Sr3Ta2Si2N8 (Pca21, #29) / ML-r2SCAN / E_f: -1.39 eV/atom